Estimates for ideal, clean interfaces

Task: estimate the estimated r²SCAN+rVV10 result for Pnma Nb2C(100) on I4/mcm Ta2Si(101).
Answer: work of separation per unit area 4.07 J m-2

Task: estimate the estimated r²SCAN+rVV10 result for the YAg(110) (Pm-3m)/FeNi3(111) (Pm-3m) interface.
Answer: work of separation per unit area 3.38 J m-2

Q: What does estimated r²SCAN+rVV10 give for the TiAl3(112) (I4/mmm)/Ni(111) (Fm-3m) interface?
A: The work of separation per unit area is 4.27 J m-2.

Q: What does estimated r²SCAN+rVV10 give for the ZnSb2O6(100) (P4_2/mnm)/Ca4Sb2O(001) (I4/mmm) interface?
A: The work of separation per unit area is 1.3 J m-2.

Task: estimate the estimated r²SCAN+rVV10 result for the CuMnAs(001) (P4/nmm)/GaTe(20-1) (C2/m) interface (remark: this method failed a lab check: work of separation).
Answer: work of separation per unit area 0.7 J m-2

Q: What does estimated r²SCAN+rVV10 give for the TiGa3(001) (I4/mmm)/ZnGa2O4(100) (Fd-3m) interface (remark: this method failed a lab check: work of separation)?
A: The work of separation per unit area is 2.22 J m-2.

Task: estimate the estimated r²SCAN+rVV10 result for the BaAu2P4(111) (Fddd)/GeSe(001) (Pnma) interface.
Answer: work of separation per unit area 1.12 J m-2

Task: estimate the estimated r²SCAN+rVV10 result for Pnma FeB(210) on I-42d CuInSe2(110) (remark: this method failed a lab check: work of separation).
Answer: work of separation per unit area 1.16 J m-2

Task: estimate the estimated r²SCAN+rVV10 result for the Rb2O(111) (Fm-3m)/MoO3(100) (Pnma) interface.
Answer: work of separation per unit area 0.9 J m-2

Q: What does estimated r²SCAN+rVV10 give for the SiSe2(010) (Ibam)/SrZrO3(100) (Pm-3m) interface?
A: The work of separation per unit area is 0.42 J m-2.

Task: estimate the estimated r²SCAN+rVV10 result for a Pb(001) coating on Si-terminated RuSi(111) (caesium chloride type) (remark: this method has passed no lab check, and failed one on pairs that react).
Answer: interface separation energy 1.36 J m-2

Task: estimate the estimated r²SCAN+rVV10 result for the Cu3Sn(100) (Pmmn)/PtSi(100) (Pnma) interface.
Answer: work of separation per unit area 2.47 J m-2

Task: estimate the estimated r²SCAN+rVV10 result for the YNi2(111) (Fd-3m)/MgPd(111) (Pm-3m) interface.
Answer: work of separation per unit area 2.9 J m-2

Q: What does estimated r²SCAN+rVV10 give for the BaNb7O9(001) (P4/mmm)/V3B2(100) (P4/mbm) interface?
A: The work of separation per unit area is 2.86 J m-2.

Q: What does estimated r²SCAN+rVV10 give for the Ti2O(0001) (P-3m1)/CaCO3(10-11) (R-3c) interface (remark: this method failed a lab check: work of separation)?
A: The work of separation per unit area is 1.1 J m-2.

Task: estimate the estimated r²SCAN+rVV10 result for the As(0001) (R-3m)/ZrB2(0001) (P6/mmm) interface.
Answer: work of separation per unit area 2.15 J m-2

Q: What does estimated r²SCAN+rVV10 give for the SrO(100) (Fm-3m)/Mg2V2O7(001) (P-1) interface?
A: The work of separation per unit area is 0.85 J m-2.

Task: estimate the estimated r²SCAN+rVV10 result for the Pd2Si(10-10) (P-62m)/PtSn2(110) (Fm-3m) interface.
Answer: work of separation per unit area 2.24 J m-2

Q: What does estimated r²SCAN+rVV10 give for the V3B4(112) (Immm)/Th(100) (Fm-3m) interface?
A: The work of separation per unit area is 3.19 J m-2.

Task: estimate the estimated r²SCAN+rVV10 result for Im-3m V(100) on P6/mmm TiB2(0001).
Answer: work of separation per unit area 6.89 J m-2

Q: What does estimated r²SCAN+rVV10 give for the Pt(111) (Fm-3m)/BeSiN2(100) (Pna2_1) interface (remark: this method failed a lab check: work of separation)?
A: The work of separation per unit area is 3.09 J m-2.

Task: estimate the estimated r²SCAN+rVV10 result for Pm-3m TmAu(100) on I4/mmm Ba4Sb2O(001) (remark: this method failed a lab check: work of separation).
Answer: work of separation per unit area 1.17 J m-2

Q: What does estimated r²SCAN+rVV10 give for the SrF2(111) (Fm-3m)/Li2Se(111) (Fm-3m) interface?
A: The work of separation per unit area is 0.98 J m-2.

Q: What does estimated r²SCAN+rVV10 give for the TbMg(100) (Pm-3m)/Cu2ZnGeTe4(001) (I-4) interface (remark: this method failed a lab check: work of separation)?
A: The work of separation per unit area is 2.79 J m-2.

Q: What does estimated r²SCAN+rVV10 give for I41md NbAs(103) on P63mc CdSe(11-20) (remark: this method failed a lab check: work of separation)?
A: The work of separation per unit area is 0.68 J m-2.

Task: estimate the estimated r²SCAN+rVV10 result for the TaNi2(110) (I4/mmm)/YGa2(10-11) (P6/mmm) interface.
Answer: work of separation per unit area 3.14 J m-2

Q: What does estimated r²SCAN+rVV10 give for the PrMg2(110) (Fd-3m)/InGaSb2(112) (P-4m2) [zincblende (110)] interface (remark: this method failed a lab check: work of separation)?
A: The work of separation per unit area is 1.96 J m-2.

Q: What does estimated r²SCAN+rVV10 give for the Gd2BiO2(103) (I4/mmm)/La(100) (Fm-3m) interface?
A: The work of separation per unit area is 2.01 J m-2.

Q: What does estimated r²SCAN+rVV10 give for the Mo2B(101) (I4/mcm)/Ni2In3(10-10) (P-3m1) interface?
A: The work of separation per unit area is 3.65 J m-2.

Task: estimate the estimated r²SCAN+rVV10 result for Fm-3m Cu(100) on Fm-3m NbC(100).
Answer: work of separation per unit area 2.34 J m-2

Task: estimate the estimated r²SCAN+rVV10 result for the Nb(110) (Im-3m)/ZnGeAs2(101) (I-42d) interface (remark: this method failed a lab check: work of separation).
Answer: work of separation per unit area 2.64 J m-2

Q: What does estimated r²SCAN+rVV10 give for the LuIr2(100) (Fd-3m)/ZrSi(010) (Cmcm) interface?
A: The work of separation per unit area is 4.36 J m-2.